Values estimated by a neural network for real and hypothetical materials (not simulated directly)

According to ML-r²SCAN+rVV10, a film of Ni (111) on LiCl (001) (rock salt type) (remark: this method failed a lab check) has a W_sep of 0.48 J/m^2.

According to ML-r²SCAN+rVV10, Pd(111) on MgF2(101) (rutile structure) (remark: this method failed a lab check) has a W_sep of 0.59 J/m^2.

At the ML-r²SCAN+rVV10 level, Sb(0001) on Mo2N(100) (anti-anatase structure) (remark: this method failed a lab check) shows a W_sep of 1.43 J/m^2.

At the ML-r²SCAN+rVV10 level, a film of Ag (001) on ZrO2-ended BaZrO3 (001) (cubic perovskite type) (remark: this method failed a lab check) shows a W_sep of 0.88 J/m^2.

At the ML-r²SCAN+rVV10 level, TiAl(101) on PdSi(111) (MnP structure) (remark: this method failed a lab check) shows a W_sep of 3.19 J/m^2.

According to ML-r²SCAN+rVV10, a film of Ni (001) on LiCl (001) (rock salt type) (remark: this method failed a lab check) has a W_sep of 0.56 J/m^2.

According to ML-r²SCAN+rVV10, Ca(001) on La2O3(0001) (A-type sesquioxide structure) (remark: this method failed a lab check) has a W_sep of 0.79 J/m^2.

At the ML-r²SCAN+rVV10 level, a film of Pd (111) on B-ended HfB2 (0001) (aluminium diboride type) (remark: this method failed a lab check) shows a W_sep of 4.65 J/m^2.

At the ML-r²SCAN+rVV10 level, Ni(001) on KTaO3(110) (cubic perovskite structure) (remark: this method failed a lab check) shows a W_sep of 1.39 J/m^2.

At the ML-r²SCAN+rVV10 level, a film of Ru (0001) on Mo2C (110) (ζ-Fe2N type) (remark: this method failed a lab check) shows a W_sep of 4.70 J/m^2.

At the ML-r²SCAN+rVV10 level, a film of CuZn (110) on Zr-ended Zr2SnC (0001) (211 MAX type) (remark: this method failed a lab check) shows a W_sep of 3.73 J/m^2.

At the ML-r²SCAN+rVV10 level, a film of TiAl (101) on Sr-ended SrSnO3 (010) (orthorhombic perovskite type) (remark: this method failed a lab check) shows a W_sep of 1.28 J/m^2.